A machine-learned model estimated all of the following values to approximate the stated functional; they are not calculations or measurements. Some random noise has been added.

Estimated r2SCAN+rVV10 puts the relaxed work of separation for an overlayer of Ag (001) on IrO2 (101) with 5.1 atoms/nm² of Cr at the buried interface (remark: this method has passed no lab check, and failed one on pairs that react) at 1.2 J/m².
Turning to the Sn (100)-on-MoO2 (100) interface carrying 0.42 ML of F (remark: not checked against measurements), the estimated r²SCAN work of separation (relaxed, with the impurity staying on whichever surface gives the lower energy) amounts to 0.33 J/m².
Estimated r2SCAN+rVV10 | the Pt (111)-on-ZnO (11-20) interface carrying F at an areal density of 12.6 nm^-2 (remark: this method failed a lab check: a work of adhesion's change between two substrates) | work of separation after relaxation | about 1.66 J/m²
Estimated relaxed separation work for Ir (001)/LiYF4 (112) with N at 1/2 monolayer coverage between film and substrate (remark: not checked against measurements) (estimated r²SCAN): about 0.41 J/m².
Checked the estimated r2SCAN+rVV10 relaxed work of separation for La (111)/TaC (110) with O impurities at 1.1e15 cm⁻² between film and substrate (remark: this method has passed no lab check, and failed one on pairs that react) and got 1.19 J/m².
For a system consisting of the Au (001)/Ni2B (112) interface after the addition of 0.20 ML of Zr (remark: not checked against measurements), the estimated r²SCAN interfacial work of separation is 2.4 J/m².
Note on 4H-structured SiC (10-10) covered first with 3.2e14 atoms/cm² of Cl and then with CuAu (101) (remark: this method failed its lab check): relaxed work of separation (cost per unit area of detaching the film, with the impurity on the more favourable face) with estimated r2SCAN+rVV10 is about 1.2 J/m².
Note on an overlayer of TiN (001) on MoB (112) with Mg at 13.0 atoms per nm² at the buried interface (remark: this method has passed no lab check, and failed one on pairs that react): work of separation (relaxed separated slabs minus the joined interface, per unit area, with the impurity on its preferred side) with estimated r2SCAN+rVV10 is 1.6 J/m².
The estimated r²SCAN prediction for the relaxed work of adhesion of N-terminated Ti3AlN (001) coated with Al (111), with 0.96 ML of N at the boundary (remark: not checked against measurements) is 2.01 J/m².
With the estimated r²SCAN functional, the separation energy per unit area (after relaxation, impurity kept on the side that minimizes the energy) for the interface between Cd (0001) and YF3 (010) containing H at an areal density of 7.2 nm^-2 (remark: not checked against measurements) works out to 0.04 J/m².
The estimated r2SCAN+rVV10 functional places the impurity-modified work of separation for Pt (111) bonded to Ni2B (101) with 8.4 B atoms per square nanometre in between (remark: this method has passed no lab check, and failed one on pairs that react) at 4.3 J/m².
The table lists the estimated r2SCAN+rVV10 relaxed work of separation (impurity left on the energetically preferred surface) for the Zn (0001)/LaScO3 (100) interface with 9.5e14 P atoms per square centimetre (remark: this method failed a lab check: a work of adhesion's change between two substrates) as 1.2 J/m².
Estimated r2SCAN+rVV10 predicts the relaxed adhesion energy (work per area to split the interface, minimized over which surface keeps the impurity) for V (110) bonded to Y2O3 (110) with 1.3e15 atoms/cm² of N in between (remark: this method failed a lab check: a work of adhesion's change between two substrates) to be 1.5 J/m².
Evaluating the relaxed work of separation for the Li (110)/Ta2C (0001) junction incorporating 1.15 ML of N (remark: this method has passed no lab check, and failed one on pairs that react) with estimated r2SCAN+rVV10 gives about 4.00 J/m².
Here the relaxed separation energy per unit area for the Al (111)/Ti-terminated TiB2 (0001) interface after the addition of H at a dose of 1.4e15 cm^-2 (remark: not checked against measurements) is given by estimated r²SCAN as about 1.1 J/m².
Method: estimated r2SCAN+rVV10; property: relaxed separation work (lower of the values for leaving the impurity on the film or on the substrate); structure: Be (0001) on KBr (110) with a sheet density of 5.0e14 B atoms per cm² trapped beneath the film (remark: this method failed a lab check: a work of adhesion's change between two substrates); value: about 0.4 J/m².
The work of adhesion (energy per area to part the interface into relaxed surfaces, leaving the impurity where the energy is lower) obtained with estimated r²SCAN for the W (110)/MgO (110) boundary decorated with 13.4 F atoms per square nanometre (remark: not checked against measurements) is 0.9 J/m².
If estimated r²SCAN is used for Ru (0001) on Al2SiO5 (001) with 1/4 ML of C trapped beneath the film (remark: not checked against measurements), the resulting work of separation is 0.61 J/m².
